ML-r2SCAN+rVV10 gives a film of cubic MgPd (110) on cubic aluminum phosphide (110) (remark: this method failed a lab check) a work of separation of 1.68 J/m^2.

ML-r2SCAN+rVV10 gives P63/mmc C(0001) on F-43m AlSb(110) (remark: this method failed a lab check) a work of separation of 0.20 J/m^2.

ML-r2SCAN+rVV10 predicts that a film of monoclinic vanadium pentoxide (001) on tetragonal Ga₂AsP (112) [zincblende (110)] (remark: this method failed a lab check) has a work of separation of 0.67 J/m^2.

ML-r2SCAN+rVV10 gives a film of WC-type molybdenum phosphide (101̄0) on rhombohedral Sr₃P₂O₈ (0001) (remark: this method failed a lab check) a work of separation of 0.45 J/m^2.

ML-r2SCAN+rVV10 predicts that a film of rock-salt PaAs (100) on cubic ruthenium monosilicide (100), fit 2 (remark: this method failed a lab check) has a work of separation of 3.07 J/m^2.

ML-r2SCAN+rVV10 predicts that a film of orthorhombic HfGeTe₄ (010) on orthorhombic antimony selenide (100) (remark: this method failed a lab check) has a work of separation of 0.21 J/m^2.

ML-r2SCAN+rVV10 gives a film of orthorhombic tantalum(V) nitride (001) on rhombohedral antimony (0001) (remark: this method failed a lab check) a work of separation of 0.62 J/m^2.

ML-r2SCAN+rVV10 predicts that a film of β-Ta₂N (0001) on tetragonal K₂MgH₄ (001) (remark: this method failed a lab check) has a work of separation of 0.92 J/m^2.